Calculated results with some random noise added

| compound | system | functional | +1/-1 ionization level above the VBM [eV] |
|---|---|---|---|
| ferroelectric orthorhombic HfO2 | nearest-neighbor pair of an O interstitial and a H_i interstitial | approximate HSE06 | 2.08 |